- F-43m ZnS(110) on Pnma Ca3SiO(110): ML-r2SCAN+rVV10 with HSE06 band edges valence band discontinuity ΔEv (positive if higher in ZnS) -2.52 eV
- rhombohedral KTbS2(10-14)/tetragonal Bi2O2Se(103) interface: ML-r2SCAN+rVV10 with HSE06 band edges (remark: 4f levels left out) valence band discontinuity ΔEv (positive if higher in KTbS2) -0.27 eV
- trigonal SrZn2As2(10-11)/cubic ZrO2(111) interface: ML-r2SCAN+rVV10 with HSE06 band edges valence band discontinuity ΔEv (positive if higher in SrZn2As2) 4.28 eV
- P-3m1 BaMg2Bi2(10-11) on Pmc21 InGaN2(110) [wurtzite (10-10)]: ML-r2SCAN+rVV10 with HSE06 band edges valence band discontinuity ΔEv (positive if higher in BaMg2Bi2) 1.79 eV
- PbFCl-type BaHCl(001)/orthorhombic CaSc2O4(001) interface: ML-r2SCAN+rVV10 with HSE06 band edges valence band discontinuity ΔEv (positive if higher in BaHCl) 0.60 eV
- cubic CsH(110)/orthorhombic Bi2SiO5(110) interface, coincidence cell 2: ML-r2SCAN+rVV10 with HSE06 band edges valence band discontinuity ΔEv (positive if higher in CsH) 1.50 eV
- C-type Tm2O3(110)/monoclinic Li3TaO4(001) interface: ML-r2SCAN+rVV10 with HSE06 band edges (remark: 4f levels left out) valence band discontinuity ΔEv (positive if higher in Tm2O3) 0.38 eV
- orthorhombic KAuO2(010)/trigonal CaZn2As2(10-11) interface: ML-r2SCAN+rVV10 with HSE06 band edges valence band discontinuity ΔEv (positive if higher in KAuO2) -1.82 eV